Estimates for ideal, clean interfaces

crystal	theory	remark	ideal work of separation [J/m2]
Sb2Te (0001)/Cr (110)	ML-estimated r²SCAN+rVV10	-	1.92
Pm-3m TbHg(100) on I-4 Cu2ZnSnS4(100)	ML-estimated r²SCAN+rVV10	this method failed a lab check: work of separation	3.4
ScNi2 (100)/SrPd2 (100)	ML-estimated r²SCAN+rVV10	-	2.86
ZrMo2 (100)/CaWO4 (001)	ML-estimated r²SCAN+rVV10	this method failed a lab check: work of separation	2.23
Al (100)/CuInO2 (11-20)	ML-estimated r²SCAN+rVV10	this method failed a lab check: work of separation	1.87
Cu2O (111)/CaSe (100)	ML-estimated r²SCAN+rVV10	-	1.06
SrWO4 (101)/Li2O (111)	ML-estimated r²SCAN+rVV10	-	0.58
Pt (110)/PdCoO2 (0001)	ML-estimated r²SCAN+rVV10	-	4.24
NbRu (101)/TaRuSb (110)	ML-estimated r²SCAN+rVV10	this method failed a lab check: work of separation	4.02
Ag (110)/Ti3Al (20-21)	ML-estimated r²SCAN+rVV10	-	2.7
MgAl2O4 (001) covered by Cu (111)	ML-estimated r²SCAN+rVV10	this method failed a lab check: a work of adhesion's change between two substrates	0.75
P-3m1 Pr2O3(01-11) on Fd-3m Si(111)	ML-estimated r²SCAN+rVV10	-	1.95
Ta2N (10-10)/CoSn (10-10)	ML-estimated r²SCAN+rVV10	-	3.26
Cu2WS4 (001)/Rb2Se (110)	ML-estimated r²SCAN+rVV10	-	0.27
Pd (100)/YB4 (001)	ML-estimated r²SCAN+rVV10	-	3.94
K2SiF6 (111)/ZnSnF6 (01-12)	ML-estimated r²SCAN+rVV10	-	0.25
Ca (100)/KCl (100)	ML-estimated r²SCAN+rVV10	this method failed a lab check: work of separation	0.16
Os(0001) on Y2Si2O7(110) (thortveitite structure)	ML-estimated r²SCAN+rVV10	this method failed a lab check: a work of adhesion's change between two substrates	1.05
ZrTe3 (001)/PdAs2 (100)	ML-estimated r²SCAN+rVV10	-	0.62
Hf2N2S (0001)/B6As (0001)	ML-estimated r²SCAN+rVV10	-	2.59
Ru5Si3 (100)/SrHg (111)	ML-estimated r²SCAN+rVV10	-	2.41
F-43m InSb(110) on Pnma NdRhO3(001)	ML-estimated r²SCAN+rVV10	-	1.17
P-3m1 SrMg2N2(10-11) on P212121 BaSiO3(001)	ML-estimated r²SCAN+rVV10	-	0.75
Dy (10-10)/Ta2AlC (0001)	ML-estimated r²SCAN+rVV10	-	3.3
Bi2Ru2O7 (111)/K (111)	ML-estimated r²SCAN+rVV10	-	1.72
Pm-3m NbIr3(111) on P63/mmc Hf(0001)	ML-estimated r²SCAN+rVV10	-	5.45
Fm-3m VN(100) on Pm-3m ThTe(111)	ML-estimated r²SCAN+rVV10	-	1.94
Ir4Si5 (001)/hexagonal NbN (10-11)	ML-estimated r²SCAN+rVV10	-	3.49
PtIn2 (111)/Au (100)	ML-estimated r²SCAN+rVV10	-	2.01
Ta2Ni (110)/HfC (100)	ML-estimated r²SCAN+rVV10	-	3.62
Zr5Si3 (10-10)/BiFeO3 (11-20)	ML-estimated r²SCAN+rVV10	this method failed a lab check: work of separation	4.74
SrF2 (110) covered by Rh (111)	ML-estimated r²SCAN+rVV10	this method failed a lab check: a work of adhesion's change between two substrates	0.56